# Values estimated by a neural network

With ML-r2SCAN, we obtain for rhombohedral Ba7Sn2Ta4O21 (R-3m, no. 166) (remark: without LO-TO splitting) an ω_max(Γ) of 842 1/cm.
With ML-r2SCAN+rVV10, we obtain for monoclinic Ag2MnSiS4 (Pc, no. 7) (remark: without LO-TO splitting) an ω_max(Γ) of 505 1/cm.
Calculations on orthorhombic SrCdO2 (Immm, no. 71) with ML-r2SCAN (remark: without LO-TO splitting) yield an ω_max(Γ) of 440 1/cm.
With ML-r2SCAN, we obtain for orthorhombic BaAuBr3 (Amm2, no. 38) (remark: without LO-TO splitting) an ω_max(Γ) of 189 1/cm.
Calculations on LaIn(AsO4)2 (I-4m2) with ML-r2SCAN (remark: without LO-TO splitting) yield an ω_max(Γ) of 888 1/cm.
Calculations on monoclinic K6BaSrCdO6 (P2_1/c, no. 14) with ML-r2SCAN (remark: without LO-TO splitting) yield an ω_max(Γ) of 454 1/cm.
With ML-r2SCAN+U, we obtain for Gd3FeSb7 (Cmcm) (remark: without LO-TO splitting) an ω_max(Γ) of 213 1/cm.
With ML-r2SCAN, we obtain for trigonal Ba3Sc2MoO9 (P-3m1, no. 164) (remark: without LO-TO splitting) an ω_max(Γ) of 804 1/cm.
Calculations on triclinic TiMn8Tc3F24 (P1, no. 1) with ML-r2SCAN+U (remark: without LO-TO splitting) yield an ω_max(Γ) of 570 1/cm.
Calculations on triclinic V2SiSe5 (P-1, no. 2) with ML-r2SCAN+rVV10 (remark: without LO-TO splitting) yield an ω_max(Γ) of 482 1/cm.
With ML-r2SCAN+rVV10, we obtain for cubic CuScYbSe4 (P-43m, no. 215) (remark: without LO-TO splitting) an ω_max(Γ) of 252 1/cm.
Calculations on orthorhombic Li3SbAsSe3 (Pnma, no. 62) with ML-r2SCAN+rVV10 (remark: without LO-TO splitting) yield an ω_max(Γ) of 366 1/cm.
Calculations on LaAlSe3 (Ama2) with ML-r2SCAN+rVV10 (remark: without LO-TO splitting) yield an ω_max(Γ) of 407 1/cm.
With ML-r2SCAN, we obtain for monoclinic Sc2NiS4 (Cm, no. 8) (remark: without LO-TO splitting) an ω_max(Γ) of 361 1/cm.
With ML-r2SCAN+rVV10, we obtain for triclinic BaAg2SnSe3Te (P1, no. 1) (remark: without LO-TO splitting) an ω_max(Γ) of 241 1/cm.
Calculations on rhombohedral GaNbF6 (R-3, no. 148) with ML-r2SCAN+U (remark: without LO-TO splitting) yield an ω_max(Γ) of 654 1/cm.
Calculations on In2AlAs3 (Imm2) with ML-r2SCANh (remark: without LO-TO splitting) yield an ω_max(Γ) of 348 1/cm.
Calculations on rhombohedral Ho3YO6 (R-3, no. 148) with ML-r2SCAN (remark: without LO-TO splitting) yield an ω_max(Γ) of 621 1/cm.
With ML-r2SCANh, we obtain for triclinic C5H22B11NSn (P-1, no. 2) (remark: without LO-TO splitting) an ω_max(Γ) of 3187 1/cm.
With ML-r2SCAN+rVV10, we obtain for MgBe4S5 (I-4) (remark: without LO-TO splitting) an ω_max(Γ) of 603 1/cm.
With ML-r2SCAN+rVV10, we obtain for CoAl2Se4 (P-421m) (remark: without LO-TO splitting) an ω_max(Γ) of 408 1/cm.
With ML-r2SCAN, we obtain for trigonal RbTlBi2S4 (P-3m1, no. 164) (remark: without LO-TO splitting) an ω_max(Γ) of 259 1/cm.
With ML-r2SCAN+rVV10, we obtain for orthorhombic ZrSnTe4 (Cmc2_1, no. 36) (remark: without LO-TO splitting) an ω_max(Γ) of 221 1/cm.
Calculations on monoclinic Ba3Mo2O9 (C2/c, no. 15) with ML-HSE06 (remark: without LO-TO splitting) yield an ω_max(Γ) of 882 1/cm.